Ac2AsI3 (space group Pbcn, no. 60) | ML-r2SCAN meta-GGA | r2SCAN electronic dielectric constant 5.84